| Formula | Symmetry | System | Theory | Result |
|---|---|---|---|---|
| Be₃Nb₂Ni₆B | No. 191 | - | ML-r2SCAN | visible light transmittance of a 10 nm film 19.4 % |
| HgPtMoO₆ | No. 163 | - | ML-r2SCAN shifted to the HSE06 gap | refractive index n (λ → ∞) 2.77 |
| C₁₀H₁₄N₂O₆Hf₂ | No. 14 | - | ML-r2SCAN+rVV10 | m*_DOS,h 6.7 m_0 |
| Al₅In₃Cu₆Se₁₆ | No. 29 | - | ML-r2SCAN | max. coupling kt² 0.13 % |
| HfTiNi₃Rh₃ | No. 99 | - | ML-r2SCAN | maximum local magnetic moment 0.50 μB |
| Ni2RuInC | P4/mmm | - | ML-r2SCAN | ε′(633 nm) 0.8 |
| Rb₂Cd₂Si₂O₇ | No. 22 | - | ML-r2SCAN | average LO phonon energy 40.7 meV |
| Cs₂MgGeTe₄ | No. 15 | - | ML-r2SCAN+rVV10 | atomization energy per atom 3.05 eV atom⁻¹ |
| Ba2TiNi3Ag2Sn4 | Pmmm | - | ML-r2SCAN | interband contribution to ε_2 at 3 eV 10.9 |
| CaBiO₂Cl | No. 11 | - | ML-r2SCAN | B/G 2.33 |
| NbAsO₄ | No. 15 | - | ML-r2SCAN | volume 13.4 Å³/atom |
| Ba2MnGaO5 | Ima2 | (110) surface | ML-r2SCAN+U | offset of occupied surface levels above the VB edge 0.352 eV |